ML-r2SCAN+rVV10 predicts that rhombohedral Hf2CBi2 in #166 has a VLT (10 nm film) of 25.4 %.

ML-r2SCAN predicts that hexagonal AlHf3Pt2 in #194 has a VLT (10 nm film) of 25.1 %.